Surrogate-model predictions

Calculations on substitutional sulfur on the selenium site next to substitutional calcium on the zinc site in zinc blende SeZn with surrogate HSE yield a binding energy (positive = bound) for Ca_Zn⁰ + S_Se⁰ ⇌ (Ca_Zn-S_Se)⁰ of 0.17 eV.